Rough figures, taken from calculations and perturbed at random.

Question: For the (Ga_Mg + N_O) complex in rock salt magnesia (remark: Ga_Mg–N_O(+4) may not be converged), what is the (+4/+2) charge transition level above the VBM in approximate PBE0? Answer: 0.4 eV.
The approximate r2SCAN functional places the site energy w.r.t. the main interface site (substituting for Ge, 1st Si0.5Ge0.5 atomic layer) for thallium occupying Ge or Si lattice sites at the interface of Si0.5Ge0.5 on (110)-oriented silicon (1.19·10¹⁴ at./cm²) (remark: the alloy is an ordered stand-in) at 0.07 eV.
For Hf migration by the vacancy mechanism in Sc2O3 (Ia-3, bixbyite, on Sc's site, paired with a vacancy of Sc, charge -2), approximate HSE06 gives the barrier to long-range migration in three dimensions as 2.84 eV.
Evaluating the migration energy barrier along the [1 0 0] direction for interstitial Cu (Cu_i) diffusion in ordered ferroelectric Hf0.5Zr0.5O2 (Pc, #7, singly positive) with approximate HSE06 gives about 1.60 eV.
System: the CdS (110) (F-43m)/Ba3P2O8 (01-15) (R-3m) interface; functional: approximate r2SCAN+rVV10 with HSE06 band edges; valence-band offset (CdS minus Ba3P2O8): 1.89 eV.
Estimated valence-band offset (CdTe minus Hg0.5Cd0.5Se0.0625Te0.9375) for CdTe/Hg0.5Cd0.5Se0.0625Te0.9375 on CdTe(110) (approximate HSE06 with spin–orbit coupling): -0.25 eV.
The short answer is that the approximate r2SCAN barrier to long-range migration in three dimensions for interstitial Au (Au_i) diffusion in zinc blende gallium(III) phosphide (F-43m, #216, singly positive) is about 0.37 eV.
Method: approximate r2SCAN with HSE06 band edges; property: Schottky barrier Φ_p; structure: Zn in contact with β-Ga2O3 (-201) (remark: this method failed its lab check); value: about 4.0 eV.
For interstitial C next to interstitial H in diamond cubic Si (Fd-3m), approximate HSE06 gives the binding energy of the complex for neutral pair from neutral constituents (energy released on pairing) as 2.5 eV.
With the approximate HSE06 functional, the binding energy of the complex for neutral pair from neutral constituents (energy released on pairing) for Sn on Ga's site next to a vacancy of Ga in beta-Ga2O3 (C2/m) (remark: Sn_Ga–v_Ga can rearrange into a lower defect; v_Ga can rearrange into a lower defect) works out to about 3.42 eV.
We report the approximate HSE06 migration energy barrier along the [1 0 0] direction for interstitial S (S_i) diffusion in ordered ferroelectric Hf0.5Zr0.5O2 (Pc, #7, doubly positive) as 1.4 eV.
According to approximate r2SCAN, the migration energy barrier along the [0 0 1] direction for interstitial Ag (Ag_i) diffusion in orthorhombic disilicon dinitride oxide (Cmc2_1, #36, singly positive) equals about 0.09 eV.
